These calculated values have been blurred a little, so none is exact.

Approximate r²SCAN energy difference ΔE for Ge-site substitution in the first Ge atomic layer, measured from the main interface site for Be in place of Ge or Si at the interface of Ge on Si(111) (1.95×10¹⁴ per cm²): 0.2 eV.
Approximate r2SCAN+rVV10 | C(0001) [P6$_3$/mmc]/TaP(001) [I4$_1$md] | separation work | 1.8 J/m²
Within the approximate r2SCAN+rVV10 with HSE06 band edges approximation, the valence band lineup (bottom layer measured from the top layer) for a GaSe/HfSSe heterobilayer (remark: this method failed a lab check: barrier for holes) takes the value about 0.34 eV.
The approximate r²SCAN three-dimensional migration energy for vacancy-assisted diffusion of substitutional phosphorus on arsenic sites in gallium arsenide (GaAs) (charge state -1) is 2.2 eV.
The table lists the approximate r2SCAN+rVV10 with HSE06 band edges conduction band lineup (top layer measured from the bottom layer) for a CdBr$_2$/In2Se3-tet heterobilayer as 0.4 eV.
Question: For a β-Al$_{1.5}$In$_{0.25}$Ga$_{0.25}$O$_3$/β-Al$_{0.5}$In$_{0.25}$Ga$_{1.25}$O$_3$ heterostructure on a (010) β-Al$_{0.5}$In$_{0.25}$Ga$_{1.25}$O$_3$ substrate, what is the conduction band lineup (second layer measured from the first layer) in approximate dielectric-dependent hybrid + spin-orbit coupling? Answer: about -0.76 eV.
Q: What is the approximate r2SCAN+rVV10 with HSE06 band edges hole Schottky barrier for P-3m1 HfTe2(0001) on C2/m Al2O3(100) (remark: this method failed a lab check: a barrier's change between two metals on one substrate)? A: 2.6 eV.
Evaluating the rigid work of separation for crystalline Nb deposited on HfO$_2$, interfacial oxygen 4.5 nm⁻² (remark: a learned potential made the glass) with approximate r²SCAN gives about 2.96 J/m².
If approximate HSE is used for the O$_\text{S}$–V$_\text{S}$ pair in 2H-tungsten disulfide, the resulting pair binding energy for neutral pair from neutral constituents (positive if bound) is about -0.1 eV.
